ML-DFT (r2SCAN) gives LiP₂RuAuS₇O₂ (P-1) a conduction-band density-of-states effective mass of 4.1 m_e.

ML-DFT (r2SCAN) gives NpK₃Mn₂O₆ (Pm) a conduction-band density-of-states effective mass of 12.9 m_e.

ML-DFT (r2SCAN) gives GaBa₂O₃ (P2₁/c) a conduction-band density-of-states effective mass of 1.87 m_e.

ML-r2SCAN+U predicts that BaFeTe₂O₈ (R-3) has a conduction-band density-of-states effective mass of 0.38 m_e.

ML-r2SCAN+rVV10 predicts that Cs2Tl3NaBr6 (C2/m) has a conduction-band density-of-states effective mass of 0.71 m_e.

ML-r2SCAN+U predicts that SrAl2O4 (Fd-3m) has a conduction-band density-of-states effective mass of 0.41 m_e.

ML-r2SCAN+rVV10 gives KSbAs (P6₃mc) a conduction-band density-of-states effective mass of 0.56 m_e.

ML-DFT (r2SCAN) predicts that BiAsO3 (P21212) has a conduction-band density-of-states effective mass of 1.15 m_e.

ML-r2SCAN+rVV10 predicts that BH16C17N (P31m) has a conduction-band density-of-states effective mass of 3.9 m_e.

ML-DFT (r2SCAN) gives Bi₂LaLi₂Cs (P-3m1) a conduction-band density-of-states effective mass of 2.00 m_e.

ML-r2SCAN+rVV10 predicts that TaPoI₃ (P2/c) has a conduction-band density-of-states effective mass of 2.24 m_e.

ML-r2SCAN+rVV10 predicts that Na2TlInCl6 (R3) has a conduction-band density-of-states effective mass of 2.15 m_e.

ML-DFT (r2SCAN) gives ZrPdLiO₄ (Imma) a conduction-band density-of-states effective mass of 1.77 m_e.

ML-DFT (r2SCAN) gives Mo₄Na₂O₁₃ (P-1) a conduction-band density-of-states effective mass of 6.0 m_e.

ML-r2SCAN+rVV10 gives Zn₂SrAs₂ (P-3m1) a conduction-band density-of-states effective mass of 0.33 m_e.

ML-r2SCAN+rVV10 predicts that MgZnGe2As4 (I-4) has a conduction-band density-of-states effective mass of 0.089 m_e.

ML-r2SCAN+rVV10 gives C₁₄H₁₅YO₃ (P2₁) a conduction-band density-of-states effective mass of 5.8 m_e.

ML-DFT (r2SCAN) predicts that Ag₂ZnS₄C₄N₄ (C2/c) has a conduction-band density-of-states effective mass of 1.85 m_e.

ML-DFT (r2SCAN) gives TaLa₂FrP₂O₁₁ (P2₁) a conduction-band density-of-states effective mass of 4.9 m_e.

ML-r2SCAN+rVV10 gives Hg6TeAs3Se2S20 (P3) a conduction-band density-of-states effective mass of 2.9 m_e.

ML-DFT (r2SCAN) gives Na2CaPt2O6 (C2/m) a conduction-band density-of-states effective mass of 3.4 m_e.

ML-r2SCAN+rVV10 gives C15H10IClO (P-1) a conduction-band density-of-states effective mass of 5.7 m_e.

ML-r2SCAN+rVV10 predicts that C₁₂H₁₃ClN₂OS (P-1) has a conduction-band density-of-states effective mass of 6.4 m_e.

ML-r2SCAN+rVV10 gives C18H12ClCu2N4O2 (Ama2) a conduction-band density-of-states effective mass of 10.2 m_e.

ML-DFT (r2SCAN) predicts that Sn₄Cd₃Sr₃C₂O₁₈ (Pc) has a conduction-band density-of-states effective mass of 0.38 m_e.

ML-DFT (r2SCAN) predicts that AlCu₅O₄ (R-3m) has a conduction-band density-of-states effective mass of 1.51 m_e.

ML-r2SCAN+rVV10 predicts that C₁₂H₁₄F₂O₃Se₃ (P2₁) has a conduction-band density-of-states effective mass of 7.5 m_e.

ML-r2SCAN+rVV10 predicts that RuNaK₂Cl₆ (C2/m) has a conduction-band density-of-states effective mass of 6.3 m_e.

ML-r2SCAN+rVV10 gives CePb₂Cl₈ (C2/m) a conduction-band density-of-states effective mass of 36 m_e.

ML-r2SCAN+U gives W₂Sc₂O₇ (C2/m) a conduction-band density-of-states effective mass of 4.7 m_e.

ML-r2SCAN+rVV10 predicts that C8H15O3Se (P-1) has a conduction-band density-of-states effective mass of 7.1 m_e.

ML-DFT (r2SCAN) gives Sc₂BiTl₃S₆ (C2/m) a conduction-band density-of-states effective mass of 0.62 m_e.